CdW/a-Al$_{2}$O$_{3}$
functional: ML-r²SCAN
remark: a learned potential made the glass; this method failed a lab check
EWF: 3.9 eV

Sn$_{3}$Lu/a-Al$_{2}$O$_{3}$
functional: ML-r²SCAN
remark: a learned potential made the glass; this method failed a lab check
EWF: 3.9 eV

Ag$_{3}$Ni/a-SiO$_{2}$
functional: ML-r²SCAN
remark: a learned potential made the glass; this method failed a lab check
EWF: 4.0 eV

crystalline Nb$_{3}$AlN$_{4}$/a-SiO$_{2}$
functional: ML-r²SCAN
remark: a learned potential made the glass; this method failed a lab check
EWF: 4.1 eV

crystalline Ag$_{3}$W/a-ZrO$_{2}$
functional: ML-r²SCAN
remark: a learned potential made the glass; this method failed a lab check
EWF: 4.0 eV

Mn$_{3}$Ni/a-ZrO$_{2}$
functional: ML-r²SCAN
remark: a learned potential made the glass; this method failed a lab check
EWF: 4.3 eV

Rh$_{3}$Ni/a-ZrO$_{2}$, with 4.5 interfacial O atoms per nm²
functional: ML-r²SCAN
remark: a learned potential made the glass; this method failed a lab check
EWF: 5.3 eV

crystalline Ag$_{3}$Hf/a-Al$_{2}$O$_{3}$
functional: ML-r²SCAN
remark: a learned potential made the glass; this method failed a lab check
EWF: 4.0 eV

crystalline Sc$_{3}$Zr/a-HfSiO$_{4}$, with 2 interfacial O atoms per nm²
functional: ML-r²SCAN
remark: a learned potential made the glass; this method failed a lab check
EWF: 3.7 eV

Nb$_{3}$Au/a-SiO$_{2}$
functional: ML-r²SCAN
remark: a learned potential made the glass; this method failed a lab check
EWF: 4.2 eV

crystalline OsRu/a-HfO$_{2}$
functional: ML-r²SCAN
remark: a learned potential made the glass; this method failed a lab check
EWF: 4.6 eV

largely disordered AgNi/a-Al$_{2}$O$_{3}$, with 2 interfacial O atoms per nm²
functional: ML-r²SCAN
remark: a learned potential made the glass; this method failed a lab check
EWF: 4.9 eV

crystalline Hf3WN4 on amorphous HfSiO4
functional: ML-r²SCAN
remark: a learned potential made the glass; this method failed a lab check
EWF: 4.9 eV

CaTi on amorphous HfO2
functional: ML-r²SCAN
remark: a learned potential made the glass; this method failed a lab check
EWF: 3.3 eV

LaGa/a-HfO$_{2}$
functional: ML-r²SCAN
remark: a learned potential made the glass; this method failed a lab check
EWF: 3.3 eV

LaSn on amorphous SiO2
functional: ML-r²SCAN
remark: a learned potential made the glass; this method failed a lab check
EWF: 3.2 eV